Estimates from a network trained on simulations for possibly hypothetical materials

| Compound | Space group | Method | Remark | Predicted band gap [eV] |
|---|---|---|---|---|
| La6Mn2Zn2Ni7 | R-3m, rhombohedral | ML-r2SCAN meta-GGA | - | 0.00 |
| CeRhAl | P-3m1, trigonal | ML-r2SCAN meta-GGA | - | 0.00 |
| HfTaAl2Cu6Pd | P-62m | ML-r2SCAN meta-GGA | - | 0.00 |
| Bi4Ta2O11 | C2, monoclinic | ML-r2SCAN meta-GGA | - | 3.23 |
| BaNi2Zn5 | Immm, orthorhombic | ML-r2SCAN meta-GGA | - | 0.00 |
| Zr5Al2B8 | P-6m2, hexagonal | ML-r2SCAN meta-GGA | - | 0.00 |
| La2Ru3Zn4Ge | P-4m2, tetragonal | ML-r2SCAN meta-GGA | - | 0.00 |
| TbHf2Zr8ScC10 | I-4, tetragonal | ML-r2SCAN meta-GGA | 4f levels left out | 0.00 |
| Rb7O2Br3 | I4/mmm | ML-r2SCAN+rVV10 | - | 0.86 |
| Zr4CoBi2 | I4/mcm, tetragonal | ML-r2SCAN meta-GGA | - | 0.00 |
| HgWS4 | I41/a, tetragonal | ML-r2SCAN meta-GGA | - | 1.13 |
| CaBi4S7 | Pmn21, orthorhombic | ML-r2SCAN meta-GGA | - | 1.54 |
| Sr2Ni3PdAs4 | Cmmm, orthorhombic | ML-r2SCAN meta-GGA | - | 0.00 |
| Nd3AsS2 | Immm, orthorhombic | ML-r2SCAN meta-GGA | 4f levels left out | 0.00 |
| Ga3Rh2Pt | P21/m, monoclinic | ML-r2SCAN meta-GGA | - | 0.00 |
| CsGa3Se5 | P21/c, monoclinic | ML-r2SCAN+rVV10 | - | 2.42 |
| Zr2Pd3Cu4 | C2/m, monoclinic | ML-r2SCAN meta-GGA | - | 0.00 |
| Sc4NiCo2Ga | R-3m | ML-r2SCAN meta-GGA | - | 0.00 |
| Mn2(PO4)I | P-1, triclinic | ML-r2SCAN+rVV10 | - | 2.90 |
| Ba4Sn6O19 | I23, cubic | ML-r2SCAN meta-GGA | - | 0.44 |
| Ni2Pt | P2/m, monoclinic | ML-r2SCAN meta-GGA | - | 0.00 |
| Ti6Pt2S9F4 | Cmmm | ML-r2SCAN+rVV10 | - | 0.00 |
| Nb4Pt4In3Ga | I-42m | ML-r2SCAN+rVV10 | - | 0.58 |
| Ba2UO2(VO4)2 | C2/m, monoclinic | ML-r2SCAN meta-GGA | - | 2.58 |